Properties predicted by machine learning (not calculations).

amorphous gallium-germanium-selenium (51 at.% Ga, 10 at.% Ge and 39 at.% Se) by ML-r2SCAN+rVV10 (remark: a learned potential made the glass) -> mass density 5.0 g/cc
NbV₃H₈N₈O₂₀ in No. 48 by ML-r2SCAN+U+rVV10 -> predicted electronic band gap 2.0 eV
amorphous Si₁₉.₆La₁₈.₉O₄₉.₂N₁₂.₃ by ML-r²SCAN (remark: a learned potential made the glass) -> formation energy per atom (ΔE_f) -3.0 eV atom⁻¹
Rb₃(SeH)Se in No. 14 by ML-DD-RSH-CAM with spin-orbit coupling -> predicted electronic band gap 4.0 eV
amorphous Ta₁₆.₉Si₁₆.₂O₅₁.₅N₁₅.₄ by ML-r²SCAN (remark: a learned potential made the glass) -> formation energy per atom (ΔE_f) -2.4 eV atom⁻¹
Zr₃Ta₆C₈ in No. 162 by ML-r²SCAN -> plasma frequency ω_p 3.8 eV
KNa₇Nb₈Te₁₆ in No. 218, (110) surface, from the bulk band edges by ML-r²SCAN -> VBM depth below vacuum 3.9 eV
amorphous Hf₂₁.₇Al₆.₉Zr₅.₉O₆₅.₅ by ML-r2SCAN+rVV10 (remark: a learned potential made the glass) -> mass density 7.8 g/cc
TiNi3Sb4 in P4/mmm by ML-r2SCAN+rVV10 -> K_0 116 GPa
C₄H₄CdCl₂N₆ in No. 15 by ML-r2SCAN+rVV10 -> m_h* 6 m₀
MgTcBr6 in P-31m by ML-HSE06 -> predicted electronic band gap 2.5 eV
Na₃RhF₆ in No. 12 by ML-r²SCAN -> K_0 48 GPa
AgCrSnS3 in Cmcm by ML-r2SCAN+rVV10 -> m_h* 0.9 m₀
SbZr/amorphous alumina interface by ML-r²SCAN (remark: a learned potential made the glass) -> work per unit area to separate the interface without relaxation 0.9 J m-2
AgBeInTe₃ in No. 20 by ML-HSE06 -> predicted electronic band gap 1.7 eV
Si dissolved in Co at 600 K by ML-r²SCAN -> Gibbs free energy of grain boundary segregation -0.3 eV
amorphous gallium-antimony-selenium-sulfur (49 at.% Ga, 29 at.% Sb, 14 at.% Se and 8 at.% S) by ML-r2SCAN+D3 (remark: a learned potential made the glass) -> formation energy per atom (ΔE_f) -0.3 eV atom⁻¹
BaRh₄B₄ in No. 86 by ML-r²SCAN -> shear modulus 80 GPa
Ta2Mo3 in I4/mmm by ML-r²SCAN -> formation energy -0.2 eV atom⁻¹
Si₃Ge(112) [P4̄m2] [diamond structure (110)]/molybdenum disulfide (0001) [R3m] by ML-r2SCAN+rVV10 with HSE06 band edges -> barrier height for holes going from Si₃Ge to MoS₂ 0.3 eV
ZnSiAsP in No. 6, V_P, in the growth that favours it most by ML-r2SCAN with HSE06 band edges (remark: further charges may be stable) -> E_form (E_F at midgap) 2.4 eV
NiAl₂S₄ in No. 227, migration of the sulfur vacancy, path: the easiest by ML-r2SCAN on a learned potential's paths -> diffusion energy barrier 1.1 eV
MnInFe₂Sb₃O₁₃ in No. 2, (101̄) surface by ML-r2SCAN+U -> γ_surf 1.0 J m-2
PtAlTeO₆ in No. 7 by ML-r²SCAN -> K_0 205 GPa